Estimates from a network trained on simulations for known or invented materials

Calculations on Ga2Au4Sn (C2/m) with ML-r2SCAN yield an intraband plasma frequency of 6.28 eV. With ML-r2SCAN, we obtain for LaVO4 (P21/c) (temperature: 300) an isotopically pure average lattice thermal conductivity at 300 K (r2SCAN, BTE) of 2.15 W/mK. Calculations on CaMnF6 (Fm-3m) (at 300 K) with ML-r2SCAN+U yield an isotope-pure lattice thermal conductivity (LTC) of 2.99 W/mK. With ML-r2SCAN, we obtain for melt-quenched amorphous gallium-germanium-selenium (18 at.% Ga, 11 at.% Ge and 71 at.% Se) (remark: a learned potential made the glass) a static relative permittivity εr of 10.1.